Crystal, Symmetry, Case, Functional, Remark, Result
Ge₅Mo₈O₂₂, P6₃/m, -, ML-DFT-r2SCAN, -, predicted band gap 1.58 eV
V₆MoW₂O₂₄, Pnnn, -, ML-GW (G0W0@r²SCAN), -, predicted band gap 2.48 eV
HgTe₅, Immm, -, ML-DFT-HSE06, -, predicted band gap 0.00 eV
Ba3Mg16CdTe20, P21, -, ML-r²SCAN+rVV10, -, effective hole mass 1.44 m_e
I4/mcm Ta₅Si₃ (101) on top of Pnma Na₂S₅ (110), -, -, ML-r²SCAN+rVV10, this method failed a lab check, interfacial work of separation 3.39 J/m2
C₁₁H₁₆Ag₄I₄N₄, P2/c, -, ML-r²SCAN+rVV10, -, effective hole mass 1.80 m_e
Fm3̄m TbAs (100) on top of R3̄m SrZrN₂ (101̄4), -, -, ML-r²SCAN+rVV10, this method failed a lab check, interfacial work of separation 0.91 J/m2
Mn₂B, I4/mcm, "migration of the manganese vacancy, path: the easiest", ML-r²SCAN on a learned potential's paths, -, migration barrier E_m 1.72 eV
CaCO₃, R3̄c, chlorine incorporated on the oxygen sublattice, ML-r²SCAN with HSE06 band edges, further charges may be stable, (0/-1) thermodynamic transition level above the valence band edge 4.31 eV
a-Pr₀.₉Ta₀.₁O₁.₆ in contact with InAs, -, -, ML-r²SCAN with hybrid band edges, a learned potential made the glass; this method failed a lab check; 4f levels left out, conduction band discontinuity (Pr₀.₉Ta₀.₁O₁.₆ minus InAs) 3.23 eV
SnSi₁₅C₁₆, P3m1, -, ML-HSE06+D3, -, predicted band gap 2.65 eV
SrSnO3/SrZr0.5Hf0.5O3 on SrZrO3(001), -, -, an ML model of a dielectric-dependent hybrid + spin-orbit coupling, this method failed a lab check, conduction band offset E_c(SrZr₀.₅Hf₀.₅O₃) − E_c(SrSnO₃) 2.21 eV